Neither calculated nor measured, every value below is a machine-learned model's estimate of what the named method would find. Some random noise has been added.

The ML-estimated r2SCAN meta-GGA segregation energy per dopant atom for an interstitial Cl atom at the interface of a-Ta0.9Nb0.1O2.5 on Si (001) (remark: an idealized interface; a learned potential made the glass) is about -3.12 eV.
According to ML-estimated r2SCAN meta-GGA, the segregation energy (energy change on moving the dopant from inside the semiconductor to its most stable interface site) for Nb at an interstitial site at an interface site in the a-Zr0.8Sc0.2O1.9/Ge (001) stack (remark: an idealized interface; a learned potential made the glass) equals -3.81 eV.
The entry for an interface between Ta2C and Ge (111) containing the C interstitial (remark: an idealized interface) records the ML-estimated r2SCAN meta-GGA energy of segregation (dopant at the optimal interface site minus dopant in the semiconductor) as -3.3 eV.
In this work, the best-site segregation energy for P on the Ge sublattice located at the Ge (111)/Lu3Si5 boundary (remark: an idealized interface) at the ML-estimated r2SCAN meta-GGA level is -1.7 eV.
Estimated bulk-to-interface segregation energy for the HfGe/Si (111) heterointerface hosting a substitutional Zn atom (remark: an idealized interface) (ML-estimated r2SCAN meta-GGA): -2.0 eV.
